the interface of PbSn$_{0.75}$Ti$_{0.25}$O$_3$ with PbSnO$_3$ (substrate: AgNbO$_3$(001)) was studied in an ML model of a dielectric-dependent hybrid+SOC (remark: this method failed a lab check), where its conduction band lineup (PbSnO$_3$ measured from PbSn$_{0.75}$Ti$_{0.25}$O$_3$) equals -0.33 eV.
the interface of LaLuO$_3$ with Ba$_{0.5}$Sr$_{0.5}$TiO$_3$ (substrate: KTaO$_3$(001)) was studied in an ML model of a dielectric-dependent hybrid+SOC (remark: this method failed a lab check), where its conduction band lineup (Ba$_{0.5}$Sr$_{0.5}$TiO$_3$ measured from LaLuO$_3$) equals -3.44 eV.
β-Al1.25In0.5Ga0.25O3/β-In0.25Ga1.75O3 on β-Al0.5In0.25Ga1.25O3(010) was studied in an ML model of a dielectric-dependent hybrid+SOC (remark: this method failed a lab check), where its conduction band lineup (β-In$_{0.25}$Ga$_{1.75}$O$_3$ measured from β-Al$_{1.25}$In$_{0.5}$Ga$_{0.25}$O$_3$) equals -0.63 eV.
YScO3/SrZr0.5Sn0.5O3 on La0.5Y0.5ScO3(001) was studied in an ML model of a dielectric-dependent hybrid+SOC (remark: this method failed a lab check), where its conduction band lineup (SrZr$_{0.5}$Sn$_{0.5}$O$_3$ measured from YScO$_3$) equals -0.41 eV.
Within an ML model of a dielectric-dependent hybrid+SOC, the interface of β-Al$_{1.25}$In$_{0.25}$Ga$_{0.5}$O$_3$ with β-(Al$_{0.25}$Ga$_{0.75}$)$_2$O$_3$ (substrate: β-Al$_{0.75}$Ga$_{1.25}$O$_3$(001)) (remark: this method failed a lab check) is found to have a conduction band lineup (β-Al$_{0.5}$Ga$_{1.5}$O$_3$ measured from β-Al$_{1.25}$In$_{0.25}$Ga$_{0.5}$O$_3$) of -0.24 eV.
BiAl0.25Sc0.75O3/LaAl0.5Sc0.5O3 (substrate: LaAlO3(001)) was studied in an ML model of a dielectric-dependent hybrid+SOC (remark: this method failed a lab check), where its conduction band lineup (LaAl$_{0.5}$Sc$_{0.5}$O$_3$ measured from BiAl$_{0.25}$Sc$_{0.75}$O$_3$) equals 1.75 eV.
Within an ML model of a dielectric-dependent hybrid+SOC, the interface of LaGa$_{0.25}$Sc$_{0.75}$O$_3$ with PbZrO$_3$ (substrate: LaYO$_3$(001)) (remark: this method failed a lab check) is found to have a conduction band lineup (PbZrO$_3$ measured from LaGa$_{0.25}$Sc$_{0.75}$O$_3$) of -1.98 eV.
Within an ML model of a dielectric-dependent hybrid+SOC, the interface of LaScO$_3$ with LaLuO$_3$ (substrate: GdScO$_3$(001)) (remark: this method failed a lab check) is found to have a conduction band lineup (LaLuO$_3$ measured from LaScO$_3$) of 0.74 eV.
Within an ML model of a dielectric-dependent hybrid+SOC, the interface of K$_{0.5}$Ag$_{0.5}$TaO$_3$ with PbZrO$_3$ (substrate: KTaO$_3$(001)) (remark: this method failed a lab check) is found to have a conduction band lineup (PbZrO$_3$ measured from K$_{0.5}$Ag$_{0.5}$TaO$_3$) of 0.27 eV.
Within an ML model of a dielectric-dependent hybrid+SOC, the interface of PbZr$_{0.25}$Ti$_{0.75}$O$_3$ with K$_{0.5}$Ag$_{0.5}$NbO$_3$ (substrate: Ba$_{0.5}$Pb$_{0.5}$HfO$_3$(001)) (remark: this method failed a lab check) is found to have a conduction band lineup (K$_{0.5}$Ag$_{0.5}$NbO$_3$ measured from PbZr$_{0.25}$Ti$_{0.75}$O$_3$) of -0.32 eV.
Within an ML model of a dielectric-dependent hybrid+SOC, the interface of Ca$_{0.5}$Pb$_{0.5}$SnO$_3$ with Ba$_{0.5}$Ca$_{0.5}$Hf$_{0.75}$Ge$_{0.25}$O$_3$ (substrate: BaTiO$_3$(001)) (remark: this method failed a lab check) is found to have a conduction band lineup (Ba$_{0.5}$Ca$_{0.5}$Hf$_{0.75}$Ge$_{0.25}$O$_3$ measured from Ca$_{0.5}$Pb$_{0.5}$SnO$_3$) of 1.68 eV.
Within an ML model of a dielectric-dependent hybrid+SOC, the interface of PbTi$_{0.25}$Ge$_{0.75}$O$_3$ with KTaO$_3$ (substrate: SrHfO$_3$(001)) (remark: this method failed a lab check) is found to have a conduction band lineup (KTaO$_3$ measured from PbTi$_{0.25}$Ge$_{0.75}$O$_3$) of 0.46 eV.